These calculated values have been blurred a little, so none is exact.

Approximate r²SCAN (VASP, relaxed) segregation energy from the bulk for sample 4 of the contact of amorphous Ti0.33(Si,Ge)0.67 on Si0.5Ge0.5 with Ge replaced by Al at plane 5, site 3 (1 Ge and 3 Si neighbours): -0.28 eV.
Modelling sample 4 of Si0.5Ge0.5 contacted by amorphous Ti0.50(Si,Ge)0.50 with the Si atom at site 1 of plane 3 (adjacent to 3 Ge and 1 Si) replaced by Al with approximate HSE06 + spin-orbit coupling, one finds that the segregation energy from the bulk is -1.1 eV.
With exchange and correlation described by approximate r²SCAN (Ansatz, on VASP's structure), the segregation energy from the bulk for As for Si in the film (site 13, with 6 Ti and 2 Si as neighbours) at a contact of amorphous Ti0.50Si0.50 on Si, sample 6 is about -0.42 eV.
As for sample 9 of Si0.5Ge0.5 contacted by amorphous Ti0.50(Si,Ge)0.50 with the Si atom at site 2 of plane 4 (adjacent to 1 Ge and 3 Si) replaced by As, the segregation energy from the bulk with approximate HSE06 + spin-orbit coupling comes out at -0.58 eV.
Within approximate HSE06 + spin-orbit coupling, the segregation energy from the bulk for B for Si in the film (site 1, with 4 Ti and 3 Si as neighbours) at a contact of amorphous Ti0.50(Si,Ge)0.50 on Si0.5Ge0.5, sample 4 comes to -0.68 eV.
Result for a-Ni0.50Si0.50/Si (contact sample 3, dopant: Se_Si, plane 1, site 1, NN: 4 Si), approximate HSE06 (Ansatz, unrelaxed) level, segregation energy from the bulk: -1.5 eV.
Going by approximate r²SCAN (VASP, relaxed), the segregation energy from the bulk for Se for Si in the film (site 6, with 2 Ti, 2 Ge and 1 Si as neighbours) at a contact of amorphous Ti0.50(Si,Ge)0.50 on Si0.5Ge0.5, wide sample 6 should be about -2.62 eV.
Based on approximate r²SCAN (VASP, relaxed), the segregation energy from the bulk for the Ga_Si defect at film site 1 of Si/a-Zr0.50Si0.50 interface sample 1 (coordination environment: 2 Zr, 3 Si) is estimated at -0.84 eV.
Evaluating the segregation energy from the bulk for a-Ti0.33Si0.67/Si (contact sample 4, dopant: As_Si, plane 4, site 1, NN: 4 Si) with approximate r²SCAN (VASP, relaxed) gives about -0.32 eV.
